Calculated results with some random noise added

monoclinic HfO2, complex formed by a hafnium vacancy defect and silicon replacing hafnium; approximate HSE (remark: Si_Hf–v_Hf(-4) may not be converged; Si_Hf–v_Hf can rearrange into a lower defect); (3-/4-) thermodynamic transition level above the valence band edge: 1.43 eV